Estimates, from a fitted model

# ML-estimated bulk modulus B [gigapascals]; ML-estimated linear thermal expansion coefficient [×10⁻⁶ K⁻¹]; ML-estimated mean atomic volume [Å³]; ML-estimated Debye temperature [K]
sulfur tetrabromide: 8.6, 38, 33, 116
Eu2CaO4: 123, 10, 14.6, 382
Ba2CoTaO6 (Fm-3m, #225): 163, 9, 13.1, 443
SnZr: 105, 10, 22, 294
K8Te10Zn: 15.9, 31, 39, 155
Ca2Mn: 27.3, 20, 32, 245
Sc11Sn4: 68, 13, 23, 316
EuSO3: 83, 13, 13.4, 356